| Compound | Space group | Theory | Shear modulus [GPa] |
|---|---|---|---|
| BaAc2CoS5 | I4/mcm | ML-DFT-r2SCAN | 33.2 |
| La2NiSn3 | Cm | ML-DFT-r2SCAN | 31.5 |
| Y2GeTe | I41/amd | ML-r²SCAN+rVV10 | 43.8 |
| Hf2V3Mn | R-3m | ML-DFT-r2SCAN | 44.7 |
| CuAlSn2 | I4/mmm | ML-DFT-r2SCAN | 17.5 |
| NbMo2O6 | Pmmn | ML-r²SCAN+U | 89 |
| Ca5P3 | R-3m | ML-r²SCAN+rVV10 | 18.9 |
| Hf6V2Sr | P4/mnc | ML-DFT-r2SCAN | 38.6 |
| Pd5MgI | P4/mmm | ML-DFT-r2SCAN | 35.7 |
| Cu2MgGeO4 | C2/m | ML-DFT-r2SCAN | 65 |
| CoNiTe | Fmmm | ML-r²SCAN+rVV10 | 29.6 |
| Au2AlO2 | R-3m | ML-DFT-r2SCAN | 61 |
| Ca4As2Se | Fd-3m | ML-r²SCAN+rVV10 | 9.6 |
| ZnTeMoO7 | P-1 | ML-DFT-r2SCAN | 48.3 |
| TcIrAl3 | Cmcm | ML-DFT-r2SCAN | 111 |
| NaBa2IO6 | Fm-3m | ML-DFT-r2SCAN | 54 |
| Co2TiIn | P-42c | ML-DFT-r2SCAN | 86 |
| Sr2PtSi3As4 | P-4m2 | ML-DFT-r2SCAN | 24.2 |
| Hf4Co4InSb3 | P-43m | ML-DFT-r2SCAN | 78 |
| FeTiSnO6 | P-31c | ML-r²SCAN+U | 88 |
| Mg3HfPt4 | Pmma | ML-DFT-r2SCAN | 56 |
| NaLiInIrS4 | P2/c | ML-DFT-r2SCAN | 39.3 |
| Sc3Zn2In3 | P-62m | ML-DFT-r2SCAN | 46.4 |
| BaPdIn2Ge | I4mm | ML-DFT-r2SCAN | 29.6 |
| Cs2RbPO4 | Imm2 | ML-DFT-r2SCAN | 11.2 |
| LaIr4Sn3Sb9 | Cm | ML-r²SCAN+rVV10 | 64 |
| LaCoNiN2 | I-4m2 | ML-DFT-r2SCAN | 68 |
| Zr5Ti5Zn3Ga2N5 | Immm | ML-DFT-r2SCAN | 103 |
| Li2CdGeS4 | I-4 | ML-DFT-PBEsol | 16.8 |
| Ca3Mg3Ir2Ag | P21/m | ML-DFT-r2SCAN | 26.3 |
| Y10Si3Se7 | C2/m | ML-DFT-PBEsol | 48.4 |
| HfZr3Re2MoN10 | C2221 | ML-DFT-r2SCAN | 147 |